Properties predicted by machine learning for materials that may not exist

Calculations on P6/mmm SrPd5(10-10) on Fm-3m PbF2(111), fit 3 with ML-r²SCAN+rVV10 with HSE06 band edges (remark: this method failed a lab check) yield an n-type SBH of 2.1 eV.